Surrogate-model predictions

With estimated r²SCAN+rVV10, we obtain for the orthorhombic SrBi₂Ta₂O₉(100)/hexagonal PbI₂(0001) [4H polytype] interface a work of separation of 0.3 J/m².
Calculations on the CsCl-type PrHg(100)/cubic ZrRu(100) interface with estimated r²SCAN+rVV10 yield a work of separation of 3.7 J/m².
Calculations on the tetragonal W₂B(101)/tetragonal MoO₂(100) interface with estimated r²SCAN+rVV10 yield a work of separation of 3 J/m².
Calculations on the rhombohedral Bi(011̄2)/α-CdP₂(100) interface with estimated r²SCAN+rVV10 (remark: this method failed a lab check: work of separation) yield a work of separation of 0.6 J/m².
Calculations on the cubic ScSb(100)/hexagonal WC(101̄0) interface with estimated r²SCAN+rVV10 yield a work of separation of 1.9 J/m².
Calculations on the antifluorite Rh₂P(110)/γ′-Cu₃Al(001) interface with estimated r²SCAN+rVV10 yield a work of separation of 2.8 J/m².
With estimated r²SCAN+rVV10, we obtain for the tetragonal Nb₅Te₄(110)/rhombohedral BiAlO₃(112̄0) interface (remark: this method failed a lab check: work of separation) a work of separation of 1 J/m².
With estimated r²SCAN+rVV10, we obtain for the monoclinic NbSe₃(001)/tetragonal InGaP₂(112) [zincblende (110)] interface (remark: this method failed a lab check: work of separation) a work of separation of 0.5 J/m².